Surrogate-model predictions

Crystal, Symmetry, System, Method, Remark, Result
cubic diamond (carbon), -, substitutional Zn dopant next to a substitutional Sc dopant, ML-HSE06 hybrid DFT, shallow levels aren't counted, transition level above valence band (-1/-2) 4.97 eV
α-alumina, -, interstitial Cu atom next to a Fe atom occupying an Al lattice site, estimated HSE06 hybrid DFT, shallow levels aren't counted, transition level above valence band (+3/+2) 0.57 eV
monoclinic hafnium oxide, P21/c, interstitial Fe atom next to a Sn atom occupying a Hf lattice site, estimated HSE06 hybrid DFT, shallow levels aren't counted, transition level above valence band (0/-2) 4.46 eV
HfZrO4 (HZO), Pc, "Y atom occupying a Hf lattice site next to a P atom occupying an O lattice site, an ordered alloy", ML-HSE06 hybrid DFT, shallow levels aren't counted, transition level above valence band (+4/+2) 2.24 eV
Si (silicon), -, substitutional P dopant next to a substitutional C dopant, estimated HSE06 hybrid DFT, shallow levels aren't counted, transition level above valence band (0/-1) 0.89 eV
wurtzite AlN, P63mc, Fe on Al's site next to Ge on Al's site, ML-estimated HSE06 hybrid DFT, shallow levels aren't counted, transition level above valence band (+1/0) 2.77 eV
3C-silicon carbide, -, O atom occupying a Si lattice site next to a Cl atom occupying a C lattice site, ML-HSE06 hybrid DFT, shallow levels aren't counted, transition level above valence band (+2/+1) 1.57 eV
β-gallium oxide, C2/m, interstitial Cl atom next to a C atom occupying an O lattice site, ML-HSE06 hybrid DFT, shallow levels aren't counted, transition level above valence band (+1/0) 3.12 eV
GaN (gallium nitride), -, Ta atom occupying a Ga lattice site next to a Fe atom occupying a Ga lattice site, ML-predicted HSE06 hybrid DFT, shallow levels aren't counted, transition level above valence band (+2/+1) 1.73 eV
ceria (CeO2), Fm-3m, vacancy of O next to a vacancy of O, surrogate HSE06 hybrid DFT, shallow levels aren't counted, transition level above valence band (+2/+1) 2.82 eV
wurtzite ZnO, P63mc, Ta on Zn's site next to interstitial H, ML-estimated HSE06 hybrid DFT, shallow levels aren't counted, transition level above valence band (+3/+2) 1.69 eV
alpha-quartz germanium dioxide, -, In atom occupying a Ge lattice site next to a C atom occupying an O lattice site, surrogate HSE06 hybrid DFT, shallow levels aren't counted, transition level above valence band (+2/+1) 1.74 eV
zinc-blende SiGe, F-43m, "P on Ge's site next to interstitial Ni, an ordered alloy", surrogate HSE06 hybrid DFT, shallow levels aren't counted, transition level above valence band (+1/0) 1.02 eV
InP (indium phosphide), -, P vacancy next to a Lu atom occupying an In lattice site, ML-estimated HSE06 hybrid DFT, shallow levels aren't counted, transition level above valence band (0/-1) 1.09 eV
A-lanthanum oxide, -, N atom occupying an O lattice site next to a Ca atom occupying a La lattice site, ML-HSE06 hybrid DFT, shallow levels aren't counted, transition level above valence band (+3/+2) 1.92 eV
alpha-quartz silica, P3221, interstitial N atom next to a C atom occupying a Si lattice site, surrogate HSE06 hybrid DFT, shallow levels aren't counted, transition level above valence band (+2/+1) 0.72 eV
Ge (germanium), -, substitutional Br dopant next to a substitutional As dopant, estimated HSE06 hybrid DFT, shallow levels aren't counted, transition level above valence band (+1/0) 0.54 eV
CdTe (cadmium telluride), -, S atom occupying a Te lattice site next to an As atom occupying a Te lattice site, estimated HSE06 hybrid DFT, shallow levels aren't counted, transition level above valence band (+1/-1) 0.27 eV
hexagonal boron nitride, -, interstitial Be atom next to an As atom occupying a B lattice site, estimated HSE06 hybrid DFT, shallow levels aren't counted, transition level above valence band (-1/-2) 5.18 eV
monoclinic zirconia, P21/c, interstitial vanadium atom next to a Ga atom occupying a Zr lattice site, estimated HSE06 hybrid DFT, shallow levels aren't counted, transition level above valence band (-2/-3) 5.2 eV
wurtzite beryllium oxide, P63mc, Cu atom occupying a Be lattice site next to a C atom occupying an O lattice site, ML-estimated HSE06 hybrid DFT, shallow levels aren't counted, transition level above valence band (+2/+1) 2.42 eV
β-Si3N4, P63/m, Se on N's site next to a vacancy of Si, surrogate HSE06 hybrid DFT, shallow levels aren't counted, transition level above valence band (-2/-3) 3.16 eV
sinoite (disilicon dinitride oxide), -, antisite Si on the O sublattice next to a Mo atom occupying a Si lattice site, ML-predicted HSE06 hybrid DFT, shallow levels aren't counted, transition level above valence band (+1/0) 2.27 eV
rhombohedral LaAlO3, R-3c, Li on Al's site next to N on O's site, surrogate HSE06 hybrid DFT, shallow levels aren't counted, transition level above valence band (+4/+3) 0.4 eV
c-indium oxide, -, interstitial N atom next to a Sn atom occupying an In lattice site, ML-predicted HSE06 hybrid DFT, shallow levels aren't counted, transition level above valence band (+3/+2) 0.91 eV
zinc-blende ZnS, F-43m, Mn on Zn's site next to Na on Zn's site, ML-HSE06 hybrid DFT, shallow levels aren't counted, transition level above valence band (-1/-2) 3.23 eV
MgO (magnesium oxide), -, interstitial C atom next to a C atom occupying a Mg lattice site, estimated HSE06 hybrid DFT, shallow levels aren't counted, transition level above valence band (+6/+4) 0.18 eV
GaAs (gallium arsenide), -, Y atom occupying a Ga lattice site next to a Sr atom occupying a Ga lattice site, ML-predicted HSE06 hybrid DFT, shallow levels aren't counted, transition level above valence band (+1/0) 0.07 eV
2H-MoS2, P63/mmc, In on Mo's site next to interstitial C, estimated HSE06 hybrid DFT, shallow levels aren't counted, transition level above valence band (+1/0) 0.1 eV